Machine-learning estimates, not calculations

1. Si3Ge(112) [P-4m2] [diamond structure (110)] covered by TiIr3(110) [Pm-3m]: ML-r²SCAN+rVV10 (remark: this method failed a lab check: work of separation) work of separation W_sep 4.79 J/m2
2. K3AuO(110) [Pm-3m] covered by LaZn(110) [Pm-3m]: ML-r²SCAN+rVV10 (remark: this method failed a lab check: work of separation) work of separation W_sep 1.3 J/m2